Properties predicted by machine learning for real and hypothetical materials (not calculations).

ordered SrIn0.5Al1.5 (space group #8) | ML-r2SCAN meta-GGA | minimum reflectance of the dip: 55.6 %
BCoPtZn (space group #216) | ML-r2SCAN meta-GGA | minimum reflectance of the dip: 47.8 %
Ir4Na5O12 (space group #2) | ML-r2SCAN meta-GGA | minimum reflectance of the dip: 11.0 %
B4PdC2 (space group #6) | ML-r2SCAN meta-GGA | minimum reflectance of the dip: 30.7 %
AuW4Ti5 (space group #123) | ML-r2SCAN meta-GGA | minimum reflectance of the dip: 46.7 %
TmNAl (space group #189) | ML-r2SCAN meta-GGA | minimum reflectance of the dip: 36.0 %
Sn2Co2PtPdRh2 (space group #115) | ML-r2SCAN meta-GGA | minimum reflectance of the dip: 47.3 %
Ti3Te2 (space group #188) | ML-r2SCAN+rVV10 | minimum reflectance of the dip: 42.1 %
Sn2Ta (space group #140) | ML-r2SCAN meta-GGA | minimum reflectance of the dip: 46.2 %
RhY2As2 (space group #12) | ML-r2SCAN meta-GGA | minimum reflectance of the dip: 38.0 %
Ga2Sc6C (space group #225) | ML-r2SCAN meta-GGA | minimum reflectance of the dip: 39.8 %
Mn5V4Zr (space group #123) | ML-r2SCAN meta-GGA | minimum reflectance of the dip: 46.0 %
Ca6Zn6Ga4Si3Pd2 (space group #164) | ML-r2SCAN meta-GGA | minimum reflectance of the dip: 47.6 %
Y8AsTe4S3 (space group #166) | ML-r2SCAN+rVV10 | minimum reflectance of the dip: 21.5 %
VOCr (space group #156) | ML-r2SCAN+rVV10 | minimum reflectance of the dip: 44.7 %
Ga2Pt6Ca3 (space group #229) | ML-r2SCAN meta-GGA | minimum reflectance of the dip: 45.7 %